# Surrogate-model predictions for materials that may not exist (not simulated directly)

[ML-r²SCAN shifted to the HSE06 gap] CsInW2O8 (space group P-3m1): birefringence Δn at 589 nm = 0.026
[ML-r²SCAN shifted to the HSE06 gap] Na3Y3ZrS8 (space group R-3m): birefringence Δn at 589 nm = 0.212
[ML-r²SCAN+rVV10 shifted to the HSE06 gap] monoclinic K2Se5 (space group C2/m, monoclinic): birefringence Δn at 589 nm = 1.68
[ML-r²SCAN+U shifted to the HSE06 gap] AgNiO(VO4) (space group P-1): birefringence Δn at 589 nm = 1.12